Neural-network predictions for materials that may not exist:

| Compound | Space group | Theory | Remark | Result |
|---|---|---|---|---|
| amorphous P92Ti8 oxynitride with 25% N | - | ML-r²SCAN+rVV10 | a learned potential made the glass | formation energy per atom -2.06 eV atom⁻¹ |
| amorphous Ge21Si10Sb6Se63 | - | an ML model of a learned potential | - | ρ 4.03 g/cm3 |
| MnPd5Cu2 | I4/mmm, No. 139 | ML-DFT (r2SCAN) | - | bulk resistivity at room temperature 8.2 micro-ohm cm |
| junction between Ge and SiGe (Ge fraction 0.71875), (001) orientation, at the in-plane lattice constant of Si0.5Ge0.5 | - | ML-HSE06 + SOC | this method failed a lab check | VBO (first layer − the second layer) 0.30 eV |